Within ML-r²SCAN+rVV10, trigonal In9S10 (No. 164) is found to have a bulk modulus B of 33.5 GPa.